We used a machine-learned model to estimate what the named method would give for every value below; these are not calculations or measurements. Some random noise has been added.

Applied to Pt substituting for Si and interstitial O in adjacent positions in the silicon lattice, ML-HSE06 gives the complex binding energy (sum of the two neutral formation energies minus that of the neutral pair) as about 0.1 eV.
Based on ML-HSE06, the neutral complex binding energy for the Fe interstitial and substitutional S on the Si site on neighbouring sites in SiGe (F-43m) is estimated at 1.1 eV.
System: Ti on the Mo sublattice in the first coordination shell of B at a site normally held by Mo in bulk 2H-MoS2; functional: ML-HSE06; defect binding energy (pair and separate parts all uncharged, positive means bound): 0.32 eV.
ML-r2SCAN+rVV10 predicts the work of separation for the Ni(001)/baddeleyite-type HfO2(001) junction incorporating F at a coverage of 1/3 ML (remark: this method failed a lab check: a work of adhesion's change between two substrates) to be 2.10 J/m2.
The entry for the 1NN complex of substitutional Be on the Y site with substitutional Bi on the Y site in bixbyite Y2O3 records the ML-HSE06 pair binding energy (energy of the isolated neutral defects minus that of the neutral pair) as 3.7 eV.
ML-r2SCAN+rVV10 predicts the interfacial work of separation for Al3Sc(111) bonded to B-ended VB2(0001) (aluminium diboride structure) with 0.19 ML of O in between (remark: this method has passed no lab check, and failed one on pairs that react) to be 3.1 J/m2.
For a single Sc atom replacing Ga adjacent to Mn substituting for Ga in zinc-blende GaP (remark: all defects neutral), the binding energy expected from ML-HSE06 is 0.35 eV.
Turning to the first-neighbour pair formed by the Co_Ge substitutional defect and substitutional H on the Ge site in SiGe (F-43m), the ML-HSE06 binding energy (neutral pair relative to its separate neutral parts, positive if bound) amounts to 0.6 eV.
With the ML-HSE06 functional, the binding energy (neutral pair relative to its separate neutral parts, positive if bound) for interstitial Nb immediately neighbouring Fe at a site normally held by Si in silicon works out to 2.6 eV.
With ML-r2SCAN, the relaxed film-substrate work of separation for Co(0001) on WSi2(001) (molybdenum disilicide structure) with 8.1 F atoms per square nanometre where the two meet (remark: not checked against measurements) is about 1.87 J/m2.
The ML-r2SCAN result for the segregation energy (negative when the best interface site is more stable than a site inside the semiconductor) of substitutional Bi at the interface that Ge(001) forms with La (remark: an idealized interface) is -2.0 eV.
Method: ML-HSE06; property: pairing energy (isolated neutral defects minus neutral pair, positive if bound); structure: interstitial B and substitutional Nb on the Si site side by side in SiGe, ordered as zinc blende (the real alloy is random); value: 2.2 eV.
Method: ML-r2SCAN; property: interface segregation energy (referenced to the dopant inside the semiconductor, negative if the best interface site attracts it); structure: one Zn atom in an interstitial position at the interface that Si(001) forms with HfMo2 (relaxed from COD 1522747) (remark: an idealized interface); value: about -2.06 eV.
Going by ML-r2SCAN, the work of separation for the Rh(111)/calcite-type CaCO3(10-14) interface with an amount of Al equivalent to 1/4 ML (remark: not checked against measurements) should be 0.74 J/m2.
Method: ML-r2SCAN; property: relaxed adhesion energy (work per area to split the interface, minimized over which surface keeps the impurity); structure: the Sn(100)/TaN(110) (rock salt structure) junction incorporating O impurities at 1.3e15 cm⁻² (remark: not checked against measurements); value: 0.4 J/m².
At the ML-HSE06 level, the neutral-pair binding energy for Pt occupying one La site directly beside a single Li atom replacing La in La2O3 is -0.12 eV.
Note on germanium containing the Hf_i defect and Zr occupying one Ge site as nearest neighbours (remark: all defects neutral): pairwise binding energy with ML-HSE06 is 1.9 eV.
